Estimates for ideal, clean interfaces

crystal  functional  remark  work of separation [J/m²]
rhombohedral Al2O3(01-12) covered by SmRh(110)  ML-estimated r²SCAN+rVV10  this method failed a lab check: work of separation  1.9